Rough figures, taken from calculations and perturbed at random.

If you need the hole barrier from AlSb into In$_{0.6875}$Ga$_{0.3125}$As for the junction between AlSb and In$_x$Ga$_{1-x}$As (x = 0.6875) grown on AlP$_{0.3125}$Sb$_{0.6875}$(001), approximate HSE06 with spin–orbit coupling gives about 0.27 eV.
Within approximate HSE06 with spin–orbit coupling, the hole barrier from Al$_{0.5625}$Ga$_{0.4375}$As into In$_{0.25}$Al$_{0.75}$As$_{0.3125}$P$_{0.6875}$ for Al0.5625Ga0.4375As/In0.25Al0.75As0.3125P0.6875 on GaAs(110) comes to about 0.4 eV.
The entry for the junction between InAs$_{1-x}$P$_x$ (x = 0.6875) and InP grown on InP(110) records the approximate HSE06 with spin–orbit coupling hole barrier from InAs$_{0.3125}$P$_{0.6875}$ into InP as 0.29 eV.
At the approximate HSE06 with spin–orbit coupling level, the hole barrier from GaAs$_{0.0625}$P$_{0.9375}$ into GaAs$_{0.5}$P$_{0.5}$ for the junction between GaAs$_{1-x}$P$_x$ (x = 0.9375) and GaAs$_{1-x}$P$_x$ (x = 0.5) grown on GaAs$_{0.5}$P$_{0.5}$(001) is -0.27 eV.
The entry for the junction between GaAs$_{1-x}$P$_x$ (x = 0.125) and In$_x$Ga$_{1-x}$As (x = 0.125) grown on GaAs(001) records the approximate HSE06 with spin–orbit coupling hole barrier from GaAs$_{0.875}$P$_{0.125}$ into In$_{0.125}$Ga$_{0.875}$As as -0.23 eV.
Modelling the junction between GaAs$_{1-x}$Sb$_x$ (x = 0.8125) and In$_x$Ga$_{1-x}$As (x = 0.5625) grown on InP(001) with approximate HSE06 with spin–orbit coupling, one finds that the hole barrier from GaAs$_{0.1875}$Sb$_{0.8125}$ into In$_{0.5625}$Ga$_{0.4375}$As is about 0.4 eV.
Q: What is the approximate HSE06 with spin–orbit coupling hole barrier from GaAs$_{0.5}$Sb$_{0.5}$ into Al$_{0.0625}$Ga$_{0.9375}$As$_{0.625}$Sb$_{0.375}$ for the junction between GaAs$_{1-x}$Sb$_x$ (x = 0.5) and Al$_{0.0625}$Ga$_{0.9375}$As$_{0.625}$Sb$_{0.375}$ grown on InP(001)? A: 0.09 eV.
With exchange and correlation described by approximate HSE06 with spin–orbit coupling, the hole barrier from ZnO into Cd$_{0.25}$Zn$_{0.75}$O for the junction between ZnO and Cd$_x$Zn$_{1-x}$O (x = 0.25) grown on ZnO(0001) (remark: this method failed a lab check: barrier for holes) is -0.24 eV.
In this work, the hole barrier from SrZr$_{0.5}$Sn$_{0.5}$O$_3$ into PbSnO$_3$ for the junction between SrZr$_x$Sn$_{1-x}$O$_3$ (x = 0.5) and PbSnO$_3$ grown on LaLuO$_3$(001) at the approximate dielectric-dependent hybrid with spin–orbit coupling level is about -0.82 eV.
The approximate HSE06 with spin–orbit coupling data give the hole barrier from MgSe$_{0.75}$Te$_{0.25}$ into GaSb for the junction between MgSe$_{1-x}$Te$_x$ (x = 0.25) and GaSb grown on GaSb(110) as -1.9 eV.
For the junction between In$_{0.125}$Ga$_{0.875}$As$_{0.6875}$P$_{0.3125}$ and GaAs grown on GaAs(001), the approximate HSE06 with spin–orbit coupling hole barrier from In$_{0.125}$Ga$_{0.875}$As$_{0.6875}$P$_{0.3125}$ into GaAs is -0.05 eV.
For reference, the approximate HSE06 with spin–orbit coupling hole barrier from In$_{0.625}$Al$_{0.375}$P into Al$_{0.1875}$Ga$_{0.8125}$As for In0.625Al0.375P/Al0.1875Ga0.8125As on GaAs(001) is about -0.7 eV.
Note that the approximate dielectric-dependent hybrid with spin–orbit coupling hole barrier from PbSnO$_3$ into LaGa$_{0.5}$Y$_{0.5}$O$_3$ for PbSnO3/LaGa0.5Y0.5O3 on PbSnO3(001) is about 0.72 eV.
Next is the junction between β-Ga$_2$O$_3$ and β-Al$_{0.25}$In$_{0.5}$Ga$_{1.25}$O$_3$ grown on β-Ga$_2$O$_3$(010) (remark: this method failed a lab check: barrier for holes), where approximate dielectric-dependent hybrid with spin–orbit coupling puts the hole barrier from β-Ga$_2$O$_3$ into β-Al$_{0.25}$In$_{0.5}$Ga$_{1.25}$O$_3$ at -0.32 eV.
As for the junction between ZnS$_{1-x}$Te$_x$ (x = 0.875) and MgSe$_{1-x}$Te$_x$ (x = 0.3125) grown on GaSb(110), the hole barrier from ZnS$_{0.125}$Te$_{0.875}$ into MgSe$_{0.6875}$Te$_{0.3125}$ with approximate HSE06 with spin–orbit coupling comes out at about 0.9 eV.
The entry for the junction between Al$_x$Ga$_{1-x}$P (x = 0.9375) and GaAs grown on GaAs(001) records the approximate HSE06 with spin–orbit coupling hole barrier from Al$_{0.9375}$Ga$_{0.0625}$P into GaAs as about -0.8 eV.
Modelling the junction between GaAs$_{1-x}$Sb$_x$ (x = 0.75) and AlAs$_{1-x}$Sb$_x$ (x = 0.6875) grown on GaSb(110) with approximate HSE06 with spin–orbit coupling, one finds that the hole barrier from GaAs$_{0.25}$Sb$_{0.75}$ into AlAs$_{0.3125}$Sb$_{0.6875}$ is about 0.38 eV.
According to approximate HSE06 with spin–orbit coupling, the hole barrier from In$_{0.4375}$Al$_{0.5625}$As$_{0.0625}$P$_{0.9375}$ into GaAs for the junction between In$_{0.4375}$Al$_{0.5625}$As$_{0.0625}$P$_{0.9375}$ and GaAs grown on GaAs(110) equals about -0.69 eV.
